# Properties predicted by machine learning for materials that may not exist

tetragonal SrMg4 (No. 139), (110)-oriented surface; ML-DFT (r2SCAN); workfunction: 3.35 eV
monoclinic SO3 (No. 7); ML-DFT (r2SCAN); r2SCAN-calculated ε_inf: 2.34
monoclinic Na2CdGeSe2S2 (No. 5), Na vacancy (V_Na) diffusion, ion charge: 1, path: the easiest; ML-r²SCAN on a learned potential's paths; E_m: 0.35 eV
Zr0.48Cu0.31B0.21 glass; ML-DFT (r2SCAN) (remark: a learned potential made the glass); formation energy: -0.18 eV atom⁻¹
AlAs(110) [F-43m] with a PtAs2(100) [Pa-3] overlayer; ML-r²SCAN+rVV10 with HSE06 band edges; valence band discontinuity ΔE_v (positive if higher in PtAs2): 0.48 eV
monoclinic Pr4B4O11F2 (No. 15); ML-PBEsol+U; ε_∞: 3.69
Sr3Mo on amorphous Al2O3; ML-DFT (r2SCAN) (remark: a learned potential made the glass; this method failed a lab check); effective work function: 3.29 eV
orthorhombic Ba2ZnSe3 (No. 62); ML-HSE06 with spin-orbit coupling where it matters, averaged at 300 K, over all directions; direction-averaged hole mass from HSE06: 0.97 mₑ
cubic NaBa3Ru2O9 (No. 216); ML-DFT (r2SCAN); shear modulus: 44.4 GPa
monoclinic NaAgSnS3 (No. 9); ML-r²SCAN+rVV10; static dielectric constant: 8.5
film of YP(100) [Fm-3m] on BaTe(100) [Fm-3m]; ML-r²SCAN+rVV10 with HSE06 band edges (remark: this method failed a lab check); Φ_Bn: 1.11 eV
KLiCaInSbP3 (P-1); ML-DFT (r2SCAN); bulk elastic modulus: 32.1 GPa
trigonal Th2COTe (No. 156); ML-hybrid DFT (HSE06); estimated E_g: 1.33 eV
Lu4Hf3O12 (P-1), neutral O vacancy, O-rich; ML-DFT (r2SCAN); defect formation energy: 6.70 eV
a-Ca0.9Hf0.1O1.1 deposited on GaN; ML-r²SCAN with hybrid band edges (remark: a learned potential made the glass; this method failed a lab check); electron tunneling barrier: 1.15 eV
Ti3AlN(111) [Pm-3m] on Ti2AlN(0001) [P6_3/mmc]; ML-r²SCAN+rVV10 (remark: this method failed a lab check); W_sep: 5.48 J m-2
monoclinic SrLaMgTaO6 (No. 7), F_O; ML-r²SCAN with HSE06 band edges (remark: further charges may be stable); E(+/0) - E_VBM: 4.96 eV
amorphous Al0.71Si0.17La0.12O1.59; ML-DFT (r2SCAN) (remark: a learned potential made the glass); formation energy: -3.18 eV atom⁻¹
tetragonal ScGa6 (No. 125); ML-DFT (r2SCAN) (remark: without LO-TO splitting); highest-frequency Γ mode without LO–TO splitting: 268 cm-1
triclinic K2CuTiO4 (No. 2); ML-r²SCAN, with HSE06's ε∞; static dielectric constant: 8.8
rhombohedral Hf3Ta3Ge2AsC3 (No. 160), hafnium–carbon anti-site defect pair, charge: 0; ML-DFT (r2SCAN); close anti-site pair energy: 7.31 eV
amorphous B0.7Y0.3Ox; ML-r²SCAN with HSE06's shift (remark: a learned potential made the glass; this method failed a lab check); estimated Tauc gap: 6.70 eV
SrZr0.75Hf0.25O3/SrZrO3 heterostructure, coherently strained to (001)-oriented LaInO3; an ML model of a dielectric-dependent hybrid+SOC (remark: this method failed a lab check); conduction band discontinuity ΔE_c (positive if higher in SrZrO3): -0.10 eV
cubic Cs2ZrBr3Cl3 (No. 225); ML-r²SCAN+rVV10; effective mass (holes): 1.76 mₑ